Machine-learning estimates, not calculations

crystal & case & functional & association energy for Mg_Hf(-2) + W_Hf(+1) → Mg_Hf–W_Hf(-1) [eV] \\
\hline
polar orthorhombic HfO2 & Mg occupying one Hf site adjacent to a single W atom replacing Hf & ML-predicted HSE06 & 0.56 \\